Surrogate-model predictions

ML-predicted HSE06 predicts that the Fe_Hf-S_O pair in HfO2 (Pca21) has a binding energy evaluated at the host's own trapped hole's level of 0.72 eV. ML-estimated HSE06 predicts that a complex of one Ge atom in place of a host In atom and Si substituting for In at nearest-neighbour separation in crystalline InGaZnO4, with Ga and Zn ordered in rows has a pair binding energy at total charge +2 of -0.15 eV. estimated HSE06 gives a Be_i interstitial beside substitutional Zn on the Be sublattice in wurtzite BeO a binding energy associated with Zn_Be(0) + Be_i(0) → Zn_Be–Be_i(0) of 1.66 eV. estimated HSE06 gives a complex of Zr replacing a Zn atom and Zr in place of one Zn atom in wurtzite ZnO (P63mc) a binding energy for all-neutral constituents of -0.75 eV. ML-HSE06 predicts that the C_Ga-H_i pair in zinc-blende GaAs has a binding energy of the 0 complex of 2.06 eV. ML-estimated HSE06 predicts that the first-neighbour pair formed by the In-on-Sn substitution and Br substituting for O in alpha-SnO (P4/nmm) has a binding energy for E_F pinned at the conduction band's bottom of 0.35 eV. surrogate HSE06 predicts that the first-neighbour pair formed by Sc on the W sublattice and one O atom in place of a host S atom in tungstenite (WS2) (P63/mmc) has an energy lowering upon pairing, O_S(0) + Sc_W(-2) → O_S–Sc_W(-2) of 0.54 eV. ML-HSE06 predicts that the Sc_Zr-Y_Zr pair in Hf0.5Zr0.5O2 in hafnia's polar orthorhombic form, with Hf and Zr in alternate (001) planes has a binding energy of the complex formed via Sc_Zr(+1) + Y_Zr(0) → Sc_Zr–Y_Zr(+1) of 0.96 eV. ML-estimated HSE06 gives a complex of Al substituting for N and a C interstitial in wurtzite AlN a charge-neutral pair binding energy of 4.07 eV. ML-estimated HSE06 gives one Cu atom in an interstitial position with one N atom in place of a host O atom as its nearest neighbour in α-quartz SiO2 a defect-pair binding energy for N_O(0) + Cu_i(+2) → N_O–Cu_i(+2) of 0.68 eV. ML-estimated HSE06 gives the As_In-Zn_In complex in zinc-blende InP a binding energy (positive if they attract) (between neutral defects) of 1.24 eV. ML-HSE06 gives the 1NN complex of substitutional Mg on the Ga site with the Cl_i defect in β-Ga2O3 (C2/m) a complex binding energy, Mg_Ga(-1) + Cl_i(+1) → Mg_Ga–Cl_i(0) of 0.93 eV. ML-HSE06 gives Sb on Al's site next to interstitial H in α-Al2O3 a binding energy (positive if they attract) (Sb_Al(+2) + H_i(+1) → Sb_Al–H_i(+3)) of -0.76 eV. estimated HSE06 gives the Fe_Ga-F_i pair in zinc-blende GaSb a neutral binding energy of 0.52 eV. ML-estimated HSE06 predicts that a complex of Cd on the Cu site and Sc at a Cu site in cuprite Cu2O has an energy gain upon Cd_Cu(+1) + Sc_Cu(+2) → Cd_Cu–Sc_Cu(+3) of -0.75 eV. ML-HSE06 predicts that a vacancy of N next to interstitial Ni in h-BN (P63/mmc) has a neutral binding energy of 2.89 eV.